Estimates from a network trained on simulations for known or invented materials.

Ni2CoRh2 (P4/mmm, tetragonal)
functional: ML-HSE06 hybrid DFT
estimated band gap: 0.0 eV

Al7Re16PO48 (Cm, monoclinic)
functional: ML-HSE06 hybrid DFT
estimated band gap: 1.2 eV

AgNbO3 (R-3, rhombohedral)
functional: ML-HSE06 hybrid DFT
estimated band gap: 3.8 eV

Na2MgNpF8 (Pmmm, orthorhombic)
functional: ML-HSE06 hybrid DFT
estimated band gap: 3.9 eV

NaTlO2 (R-3m, rhombohedral)
functional: ML-HSE06 hybrid DFT
estimated band gap: 1.9 eV

Li3Sc8Tl3Fe4O24 (C2)
functional: ML-HSE06 hybrid DFT
estimated band gap: 3.2 eV

Sr2Ca2As2O (P-1)
functional: ML-HSE06 hybrid DFT
estimated band gap: 2.0 eV

La2P4O13 (C222_1, orthorhombic)
functional: ML-HSE06 hybrid DFT
estimated band gap: 7.4 eV

B7O3N5 (R3m, rhombohedral)
functional: ML-DD-RSH-CAM
estimated band gap: 7.1 eV

In10IrS10 (Pbam, orthorhombic)
functional: ML-HSE06 hybrid DFT
estimated band gap: 0.1 eV

Sc3BeCrO7 (P6_3, hexagonal)
functional: ML-HSE06 hybrid DFT
estimated band gap: 4.4 eV

Ge2ON2 (C2/m, monoclinic)
functional: ML-DD-RSH-CAM
estimated band gap: 3.9 eV

CuMg30BTe32 (Cm, monoclinic)
functional: ML-HSEsol
estimated band gap: 2.2 eV

ScGeNbO6 (Pbca)
functional: ML-G0W0 with spin-orbit coupling
estimated band gap: 5.0 eV

V2S3 (C2/c)
functional: ML-HSE06 hybrid DFT
estimated band gap: 0.8 eV

AgTaTe3 (Cmcm, orthorhombic)
functional: ML-HSE06 hybrid DFT
estimated band gap: 0.0 eV

La2MoN4 (P2_1/c, monoclinic)
functional: ML-evGW0
estimated band gap: 3.1 eV

BiMnS (P2_13, cubic)
functional: ML-DD-r²SCANH with spin-orbit coupling
estimated band gap: 0.6 eV

SiPCl (R3m)
functional: ML-GW (G0W0 from r²SCAN)
estimated band gap: 3.8 eV

PaCd3Ag3S12 (R3)
functional: ML-HSE06 hybrid DFT
estimated band gap: 1.9 eV

Sr2PCl (R-3m, rhombohedral)
functional: ML-HSE06 hybrid DFT
estimated band gap: 2.2 eV

IrPdMg (Cmce, orthorhombic)
functional: ML-HSE06 hybrid DFT
estimated band gap: 0.0 eV

NbOsSb (F-43m, cubic)
functional: ML-HSEsol
estimated band gap: 0.9 eV

AgCa6GaTe8 (F-43m)
functional: ML-HSE06 hybrid DFT
estimated band gap: 1.1 eV